Estimates for ideal, clean interfaces

[surrogate r2SCAN+rVV10] cubic ScF3(110) with a hexagonal Zr5Al3C(10-10) overlayer (remark: this method failed a lab check: work of separation): work of separation = 0.9 J/m²
[surrogate r2SCAN+rVV10] I4/mmm Na2HgO2(001) on Fm-3m K2SnCl6(100): work of separation = 0.2 J/m²
[surrogate r2SCAN+rVV10] cubic Ni3Ge(111) with a cubic TbHg(100) overlayer: work of separation = 3.2 J/m²
[surrogate r2SCAN+rVV10] face-centered cubic Ag(110) with a NaCl-type ThGe(100) overlayer: work of separation = 2 J/m²
[surrogate r2SCAN+rVV10] rhombohedral AlF3(11-20) with a hexagonal Si3N4(10-10) overlayer: work of separation = 0.7 J/m²
[surrogate r2SCAN+rVV10] hexagonal KSnAs(10-10) with a Mn5Si3-type Y5Si3(10-10) overlayer (remark: this method failed a lab check: work of separation): work of separation = 1.6 J/m²
[surrogate r2SCAN+rVV10] rhombohedral LaCuO2(01-12) with a cubic SrS(100) overlayer: work of separation = 0.6 J/m²
[surrogate r2SCAN+rVV10] L-Mg2NF(101) with a tetragonal La2O2Te(101) overlayer: work of separation = 0.9 J/m²
[surrogate r2SCAN+rVV10] cubic CdS(100) with a tetragonal LaOF(100) overlayer: work of separation = 1 J/m²
[surrogate r2SCAN+rVV10] cubic NaCl(100) with an orthorhombic ScGe(010) overlayer (remark: this method failed a lab check: work of separation): work of separation = 0.8 J/m²
[surrogate r2SCAN+rVV10] tetragonal TaO2(110) with a hexagonal Ru2B3(10-12) overlayer: work of separation = 2.5 J/m²
[surrogate r2SCAN+rVV10] CsCl-type LiTl(110) with a hexagonal TiB2(10-11) overlayer: work of separation = 1.9 J/m²
[surrogate r2SCAN+rVV10] Cmcm Hf3AlN(001) on I41md NbP(103): work of separation = 3.4 J/m²
[surrogate r2SCAN+rVV10] hexagonal ZrB2(11-20) with a B2 YAg(110) overlayer: work of separation = 3 J/m²
[surrogate r2SCAN+rVV10] tetragonal KAlF4(102) with an orthorhombic BaPd(010) overlayer (remark: this method failed a lab check: work of separation): work of separation = 0.4 J/m²
[surrogate r2SCAN+rVV10] hexagonal Re(0001) with a monoclinic Pt6Si5(001) overlayer: work of separation = 4.4 J/m²
[surrogate r2SCAN+rVV10] cubic ZnS(110) with a cubic BaTe(100) overlayer: work of separation = 0.4 J/m²
[surrogate r2SCAN+rVV10] antiperovskite Ti3AlC(100) with a bcc K(100) overlayer: work of separation = 0.6 J/m²
[surrogate r2SCAN+rVV10] tetragonal TiH2(101) with a fcc Au(110) overlayer: work of separation = 2 J/m²
[surrogate r2SCAN+rVV10] rhombohedral CdCl2(0001) with an orthorhombic PdF4(110) overlayer: work of separation = 0.2 J/m²
[surrogate r2SCAN+rVV10] rhombohedral TlErS2(0001) with a tetragonal NbAs(001) overlayer (remark: this method failed a lab check: work of separation): work of separation = 1.3 J/m²
[surrogate r2SCAN+rVV10] C-type Lu2O3(110) with a fluorite-type DyH2(110) overlayer (remark: this method failed a lab check: work of separation): work of separation = 1.8 J/m²
[surrogate r2SCAN+rVV10] orthorhombic SrCO3(101) with an orthorhombic Ni2Ge(001) overlayer (remark: this method failed a lab check: work of separation): work of separation = 0.9 J/m²
[surrogate r2SCAN+rVV10] P42/mnm IrO2(110) on Fd-3m PrMg2(100): work of separation = 5.2 J/m²